A machine-learned model estimated all of the following values to approximate the stated functional; they are not calculations or measurements. Some random noise has been added.

The entry for the strontium-vacancy pair (Sr_Ga–Va_Ga) in GaAs (gallium arsenide) records the ML-HSE06 binding energy Eb (positive means attraction) for neutral defects as 1.3 eV.
Entry for iron on the cadmium site neighboring hydrogen on the tellurium site in CdTe: ML-HSE06 binding energy (positive if they attract) (between neutral defects) = 0.94 eV.
Method: ML-HSE06; property: binding energy of the complex (neutral pair from neutral constituents, positive = bound); structure: Mo on Ga's site next to Sb on Ga's site in zinc-blende GaAs (F-43m); value: about 0.9 eV.
If ML-HSE06 is used for Fe_i–O_i in cubic boron arsenide, the resulting complex binding energy (positive = bound) for neutral defects is 1.14 eV.
Checked the ML-HSE06 complex binding energy for neutral defects (energy cost of separating the pair) for the complex formed by bromine replacing oxygen and palladium replacing tin in α-stannous oxide (P4/nmm, tetragonal) and got 2.4 eV.
